Surrogate-model predictions

Crystal & Space group & Case & Theory & Remark & Result \\
\hline
α-quartz SiO2 & P3221 & Lu on Si's site next to interstitial Cu & ML-estimated HSE06 & shallow levels aren't counted & (2-/0) charge transition level above the VBM 6.68 eV \\
sapphire (aluminum oxide) & - & Y dopant on an Al site next to a Ta dopant on an Al site & ML-predicted HSE06 & shallow levels aren't counted & (3-/2-) charge transition level above the VBM 7.97 eV \\
rhombohedral LAO & #167 & C interstitial defect next to a W dopant on a La site & estimated HSE06 & shallow levels aren't counted & (0/1+) charge transition level above the VBM 3.54 eV \\
4H-silicon carbide & #186 & C monovacancy next to an As dopant on a C site & surrogate HSE06 & shallow levels aren't counted & (1+/2+) charge transition level above the VBM 1.09 eV \\
HfSiO4 & I41/amd & Sr on Hf's site next to a vacancy of Si & ML-HSE06 & shallow levels aren't counted & acceptor ionization energy (1-/0) 1.65 eV \\
InP (indium phosphide) & - & H interstitial defect next to a Cl dopant on a P site & ML-HSE06 & shallow levels aren't counted & (1+/3+) charge transition level above the VBM 0.36 eV \\
β-silicon nitride & - & O dopant on a N site next to a Be dopant on a Si site & estimated HSE06 & shallow levels aren't counted & acceptor ionization energy (1-/0) 0.53 eV \\
cubic yttria & #206 & K interstitial defect next to a Si dopant on an O site & ML-predicted HSE06 & shallow levels aren't counted & (5+/7+) charge transition level above the VBM 1.74 eV \\
2H-tungsten diselenide & #194 & P dopant on a Se site next to a N dopant on a Se site & surrogate HSE06 & shallow levels aren't counted & acceptor ionization energy (1-/0) 0.47 eV \\
GaN (gallium nitride) & - & interstitial N next to a Na dopant on a Ga site & ML-predicted HSE06 & shallow levels aren't counted & (0/1+) charge transition level above the VBM 1.24 eV \\
ferroelectric orthorhombic hafnia & - & Li interstitial defect next to a La dopant on a Hf site & surrogate HSE06 & shallow levels aren't counted & (0/1+) charge transition level above the VBM 0.61 eV \\
h-boron nitride & #194 & antisite N on the B sublattice next to a Cd dopant on a B site & ML-estimated HSE06 & shallow levels aren't counted & acceptor ionization energy (1-/0) 3.24 eV \\
monoclinic ZrO2 & P21/c & B on Zr's site next to Cd on Zr's site & ML-HSE06 & shallow levels aren't counted & (0/1+) charge transition level above the VBM 0.81 eV \\
Si2N2O & Cmc21 & Nb on Si's site next to Zr on Si's site & ML-HSE06 & shallow levels aren't counted & (3-/2-) charge transition level above the VBM 6.47 eV \\
tetragonal STO & #140 & antisite Ti on the O sublattice next to a Si dopant on a Sr site & surrogate HSE06 & shallow levels aren't counted & (4+/6+) charge transition level above the VBM 2.43 eV \\
monoclinic ordered Hf$_{0.5}$Zr$_{0.5}$O$_{2}$ & #7 & Hf monovacancy next to an Ag dopant on a Hf site, an ordered alloy & ML-predicted HSE06 & shallow levels aren't counted & (7-/6-) charge transition level above the VBM 2.55 eV \\
C & Fd-3m & As on C's site next to Cr on C's site & surrogate HSE06 & shallow levels aren't counted & acceptor ionization energy (1-/0) 3.98 eV \\
MgO (magnesium oxide) & - & K dopant on a Mg site next to a Ga dopant on an O site & estimated HSE06 & shallow levels aren't counted & (2-/1-) charge transition level above the VBM 4.5 eV \\
InGaZnO4 & P2/m & Se on O's site next to W on Zn's site, an ordered alloy & surrogate HSE06 & shallow levels aren't counted & (2+/3+) charge transition level above the VBM 2.07 eV \\
β-Ga2O3 & C2/m & S on O's site next to interstitial Mn & ML-estimated HSE06 & shallow levels aren't counted & (1+/2+) charge transition level above the VBM 2.55 eV \\
wurtzite AlN & P63mc & Si on N's site next to Sn on Al's site & surrogate HSE06 & shallow levels aren't counted & (2-/0) charge transition level above the VBM 5 eV \\
GaSb (gallium antimonide) & - & antisite Ga on the Sb sublattice next to a Cd dopant on a Ga site & ML-HSE06 & shallow levels aren't counted & (2-/1-) charge transition level above the VBM 0.62 eV \\
ZnO (zinc oxide) & - & Fe interstitial defect next to a Sr dopant on a Zn site & ML-HSE06 & shallow levels aren't counted & (1+/2+) charge transition level above the VBM 1.33 eV \\
cubic scandia & #206 & K dopant on a Sc site next to a C dopant on an O site & ML-estimated HSE06 & shallow levels aren't counted & (3-/2-) charge transition level above the VBM 4.55 eV \\
diamond-cubic Ge & Fd-3m & La on Ge's site next to Re on Ge's site & estimated HSE06 & shallow levels aren't counted & (0/1+) charge transition level above the VBM 0.52 eV \\
argutite (germania) & - & Sr dopant on a Ge site next to a La dopant on a Ge site & ML-estimated HSE06 & shallow levels aren't counted & (0/1+) charge transition level above the VBM 0.56 eV \\
hexagonal lanthana & - & S dopant on an O site next to a Cl dopant on an O site & ML-predicted HSE06 & shallow levels aren't counted & acceptor ionization energy (1-/0) 5 eV \\
cubic indium(III) oxide & - & interstitial O next to a P dopant on an O site & surrogate HSE06 & shallow levels aren't counted & (1+/3+) charge transition level above the VBM 1.93 eV \\
zinc-blende ZnS & - & Sb dopant on a Zn site next to a La dopant on a Zn site & surrogate HSE06 & shallow levels aren't counted & (0/1+) charge transition level above the VBM 2.16 eV \\
ZnTe & F-43m & Ga on Te's site next to interstitial Na & estimated HSE06 & shallow levels aren't counted & (0/1+) charge transition level above the VBM 0.22 eV \\
rutile SnO2 & P42/mnm & C on O's site next to La on Sn's site & ML-predicted HSE06 & shallow levels aren't counted & (1+/3+) charge transition level above the VBM 2.02 eV \\
Si (silicon) & - & vanadium interstitial defect next to a C interstitial defect & ML-predicted HSE06 & shallow levels aren't counted & (0/1+) charge transition level above the VBM 0.77 eV \\